Predictions of a model fitted to DFT for known or invented materials.

ML-r²SCAN gives the NaBa3RuS6 (010) surface in C2/c (from the bulk band edges) an IP of 3.57 eV.

ML-r²SCAN+rVV10 predicts that the (110) surface of GaScSb2 in I-42d (from the bulk band edges) has an IP of 4.76 eV.

ML-HSE gives the C2B6Rb3O8P (011) surface in P-1 (from the bulk band edges) an IP of 5.58 eV.

ML-r²SCAN predicts that the (10-1) surface plane of NaTiO(PO4) in P21/c (from the bulk band edges) has an IP of 7.92 eV.

ML-r²SCAN+U predicts that the CoV2O6 (310) surface in Pbcn (from the bulk band edges) has an IP of 7.75 eV.

ML-HSE gives the (10-2) surface of Na5GeP3 in P21/c (from the bulk band edges) an IP of 3.31 eV.

ML-HSE predicts that the (11-20) surface of Eu2Th3Be3SiO13 in R-3c (from the bulk band edges) has an IP of 3.47 eV.

ML-r²SCAN gives the SrVAs2 (101) surface in P21/c (from the bulk band edges) an IP of 3.72 eV.

ML-r²SCAN predicts that the YIn2N3 (101) surface in Pnma (from the bulk band edges) has an IP of 4.32 eV.

ML-HSE gives the CdV2F12 (001) surface in C2 (from the bulk band edges) an IP of 11.73 eV.

ML-r²SCAN predicts that the (10-10) surface of CaIn9CeO15(BO3) in P63/m (from the bulk band edges) has an IP of 6.62 eV.

ML-r²SCAN predicts that the KLaW2O8 (110) surface in I-4 (from the bulk band edges) has an IP of 7.36 eV.

ML-HSE predicts that the GeSi2Se6 (311) surface in Fdd2 (from the bulk band edges) has an IP of 6.58 eV.

ML-HSE predicts that the (001) surface of Be2GeSiN4 in P21 (from the bulk band edges) has an IP of 7.31 eV.

ML-HSE predicts that the K4MgP14 (10-2) surface in P-1 (from the bulk band edges) has an IP of 4.46 eV.

ML-r²SCAN+U gives the Ra3Mn2O5 (013) surface in Immm (from the bulk band edges) an IP of 2.59 eV.